{"compound": "amorphous Mo45Al28Y17Zr10", "method": "ML-DFT-r2SCAN", "remark": "a learned potential made the glass", "ρ [g/cm^3]": 6.5}
{"compound": "non-crystalline germanium-antimony-selenium-sulfur (19 at.% Ge, 15 at.% Sb, 52 at.% Se and 14 at.% S)", "method": "ML-r2SCAN+rVV10", "remark": "a learned potential made the glass", "ρ [g/cm^3]": 4.3}
{"compound": "amorphous iron-cobalt-boron (48 at.% Fe, 25 at.% Co and 27 at.% B)", "method": "ML-DFT-r2SCAN", "remark": "a learned potential made the glass", "ρ [g/cm^3]": 7.5}
{"compound": "non-crystalline germanium-sulfur (9 at.% Ge and 91 at.% S)", "method": "ML-r2SCAN+rVV10", "remark": "a learned potential made the glass", "ρ [g/cm^3]": 2.2}